KTaO3/BaGeO3 on BaHf0.5Sn0.5O3(001) / an ML model of a dielectric-dependent hybrid+SOC (remark: this method failed a lab check) / valence band offset of KTaO3 with respect to BaGeO3 -0.20 eV
LaLuO3/BaZrO3 heterojunction, coherently strained to (001)-oriented BaSnO3 / an ML model of a dielectric-dependent hybrid+SOC (remark: this method failed a lab check) / valence band offset of LaLuO3 with respect to BaZrO3 0.70 eV
PbHfxSn1−xO3 (x = 0.25)/PbZrxSn1−xO3 (x = 0.25) heterojunction, coherently strained to (001)-oriented SrHfO3 / an ML model of a dielectric-dependent hybrid+SOC (remark: this method failed a lab check) / valence band offset of PbHf0.25Sn0.75O3 with respect to PbZr0.25Sn0.75O3 0.00 eV
NaNbO3/AgTaO3 heterojunction, coherently strained to (001)-oriented Sr0.5Pb0.5Zr0.75Ge0.25O3 / an ML model of a dielectric-dependent hybrid+SOC (remark: this method failed a lab check) / valence band offset of NaNbO3 with respect to AgTaO3 -0.31 eV
PbZrxTi1−xO3 (x = 0.25)/BaSnO3 heterojunction, coherently strained to (001)-oriented Ba0.5Ca0.5Zr0.5Hf0.5O3 / an ML model of a dielectric-dependent hybrid+SOC (remark: this method failed a lab check) / valence band offset of PbZr0.25Ti0.75O3 with respect to BaSnO3 1.39 eV
PbZrxTi1−xO3 (x = 0.75)/PbZrxHf1−xO3 (x = 0.5) heterojunction, coherently strained to (001)-oriented LaInO3 / an ML model of a dielectric-dependent hybrid+SOC (remark: this method failed a lab check) / valence band offset of PbZr0.75Ti0.25O3 with respect to PbZr0.5Hf0.5O3 0.03 eV
β-Al0.5In0.25Ga1.25O3/β-AlxIn1−xGaO3 (x = 0.75) heterojunction, coherently strained to (010)-oriented β-Al0.5In0.5GaO3 / an ML model of a dielectric-dependent hybrid+SOC (remark: this method failed a lab check) / valence band offset of β-Al0.5In0.25Ga1.25O3 with respect to β-Al0.75In0.25GaO3 0.08 eV
BaxSr1−xTiO3 (x = 0.5)/BaHfxTi1−xO3 (x = 0.25) heterojunction, coherently strained to (001)-oriented NaSbO3 / an ML model of a dielectric-dependent hybrid+SOC (remark: this method failed a lab check) / valence band offset of Ba0.5Sr0.5TiO3 with respect to BaHf0.25Ti0.75O3 0.30 eV